Estimates from a network trained on simulations for materials that may not exist (not first-principles results)

When amorphous Ni73Ti15B12 oxynitride with 9% N is calculated with ML-r2SCAN with HSE06's shift (remark: a learned potential made the glass; this method failed a lab check), the predicted optical band gap E_g from the Tauc plot is 3.7 eV.
We ran ML-r2SCAN with HSE06 band edges on Nb on Ti's site in SrTiO3 (space group I4/m) (in the growth that favours it most) (remark: further charges may be stable) and found that its formation energy with the Fermi level at midgap is -0.8 eV.
When Tl2Te3Mo4O19 (space group C2/c) is calculated with ML-r2SCAN+rVV10, the hole effective mass m_h* is 4 m_e.
We ran ML-DFT-HSE06 on Na2Nb4O19Se4 (space group P-1) and found that its predicted electronic band gap is 3.9 eV.
When Th diffusion via vacancies in HfTh2O6 (space group P21/c) (ion charge: 2, path: the easiest) is calculated with ML-HSE06 on a learned potential's paths, the E_m is 2.9 eV.
When the NiAl(110)/Al2SiO5(001) interface is calculated with ML-r2SCAN+rVV10 (remark: this method failed a lab check), the work of interfacial separation per unit area is 0.9 J m⁻².
We ran ML-DFT-r2SCAN on ZnCa2BaS4 (space group Cmcm) and found that its predicted electronic band gap is 2.5 eV.
We ran ML-DFT-r2SCAN on Li9NS3 (space group Pm-3m) (at 300 K) and found that its lattice thermal conductivity without isotope scattering is 4 W m-1 K-1.
When CeAgNa2Br6 (space group C2) is calculated with ML-r2SCAN+U+rVV10 and HSE06, the ε_s is 7.
When a (015)-oriented surface of GaZnCuS3 (space group Pmmm) is calculated with ML-DFT-r2SCAN, the surface energy σ is 0.5 J m⁻².
When TaMoAs2 (space group P-6m2) is calculated with ML-DFT-r2SCAN, the predicted electronic band gap is 0.0 eV.
We ran ML-r2SCAN and r2SCAN+rVV10 on InBiF6 (space group R-3) and found that its ε_s is 9.
When C38H12Cl10P4 (space group P-1) is calculated with ML-r2SCAN+rVV10, the hole effective mass m_h* is 2.7 m_e.
We ran ML-DFT-r2SCAN on TiSnO4 (space group I41/a) and found that its ε_s is 33.
When cubic ThTe(110) on top of hexagonal BeO(0001)A is calculated with ML-r2SCAN+rVV10 with HSE06 band edges (remark: this method failed a lab check), the electron injection barrier is 3.9 eV.
We ran ML-r2SCAN+rVV10 on a two-layer AlSe slab (remark: this method failed a lab check) and found that its separation work is 0.22 J m⁻².
When the Sb(01-12)/ML Bi2Te3 junction is calculated with ML-r2SCAN+rVV10 with HSE06 band edges (remark: this method failed a lab check), the electron injection barrier is -0.6 eV.
We ran ML-r2SCAN+rVV10 with HSE06 band edges on monolayer MoTe2 on NiTe2 (remark: this method failed a lab check) and found that its electron injection barrier is 0.7 eV.
We ran ML-r2SCAN+rVV10 with HSE06 band edges on the graphite/ML ZrS3 junction (remark: this method failed a lab check) and found that its electron injection barrier is 0.2 eV.
We ran ML-r2SCAN+rVV10 on SnIn2MgAs4 (space group I-42m) and found that its lattice contribution to the thermal conductivity at 300 K (directional average, single isotope per element, r2SCAN + BTE) is 13 W m-1 K-1.
When Ag2GeBr3Cl (space group P3m1) is calculated with ML-r2SCAN+rVV10, the modulus of elasticity in shear is 7 GPa.
We ran ML-DFT-r2SCAN on TaHf2C2 (space group C2/m) and found that its bulk modulus is 208 GPa.
When O diffusion via vacancies in Al6VBMoO13 (space group P21/m) (ion charge: -2, path: the easiest) is calculated with ML-HSE06 on a learned potential's paths, the E_m is 1.4 eV.
When Au3Cu8Ga14Sc15Y10 (space group P4/mmm) is calculated with ML-DFT-r2SCAN, the predicted electronic band gap is 0.0 eV.